Surrogate-model predictions

anatase titanium(IV) oxide, W interstitial migration, q = +2 by ML-estimated DFT-r2SCAN -> migration barrier 1.72 eV
orthorhombic disilicon dinitride oxide, Ru interstitial migration, q = +3 by ML-estimated DFT-HSE06 -> migration barrier 0.99 eV
rock-salt tantalum(IV) carbide, C-vacancy-assisted migration of C-site La by ML-predicted DFT-r2SCAN -> migration barrier 4.69 eV
rhombohedral lithium metatantalate, S interstitial migration, q = +2 by estimated DFT-r2SCAN -> migration barrier 1.17 eV
zircon-type ZrSiO₄, Cd interstitial migration, q = 0 by ML-estimated DFT-r2SCAN -> migration barrier 0.26 eV
zinc-blende gallium monophosphide, Zr interstitial migration, q = +1 by ML-DFT-r2SCAN -> migration barrier 1.92 eV
wurtzite zinc monoxide, Se interstitial migration, q = +4 by ML-DFT-HSE06 -> migration barrier 1.41 eV
SiC (space group F-43m), H migration by the vacancy mechanism, 3C, on C's site, paired with a vacancy of C, charge +1 by ML-predicted DFT-r2SCAN -> migration barrier 2.37 eV
θ-aluminium oxide, Ta interstitial migration, q = +2 by ML-estimated DFT-HSE06 -> migration barrier 1.52 eV
GaAs (space group F-43m), Lu migration by the interstitial mechanism, zinc-blende, charge +3 by ML-DFT-r2SCAN -> migration barrier 1.74 eV
Cu2O (space group Pn-3m), Be migration by the interstitial mechanism, cuprite, charge +2 by estimated DFT-r2SCAN -> migration barrier 0.62 eV
ordered zinc-blende GaInAs₂, B interstitial migration, q = -1 by surrogate DFT-r2SCAN -> migration barrier 0.97 eV